formula & space group & theory & result \\
\hline
BrCa$_{7}$DyMg$_{7}$O$_{15}$ & No. 36 & ML-r2SCAN & highest transverse thin-film piezoelectric coefficient e$_{31}$,f 0.6 C/m2 \\
AgF$_{6}$Rb$_{3}$ & No. 14 & ML-r2SCAN & mass density 4.1 g/cm3 \\
Cs$_{2}$F$_{18}$LiNi$_{3}$Tl$_{3}$ & No. 163 & ML-r2SCAN+U & energetic preference for ferromagnetism over the lowest-lying alternative ordering -2 meV per magnetic atom \\
Co$_{2}$CuLa$_{16}$PtY$_{4}$ & No. 160 & ML-r2SCAN & current spin polarization 2 % \\
Gd$_{2}$O$_{5}$Ta & No. 62 & ML-HSE06 & mass density 8.4 g/cm3 \\
InSnSbS & R3m & ML-r2SCAN+rVV10 & elastic constant C$_{44}$ 13 GPa \\
C$_{4}$H$_{12}$AgCl$_{10}$O$_{2}$ & No. 14 & ML-r2SCAN+rVV10 & mass density 2.1 g/cm3 \\
NbO$_{6}$SbTi & No. 9 & ML-r2SCANh, of the electrons alone, at long wavelengths & double refraction 0.12 \\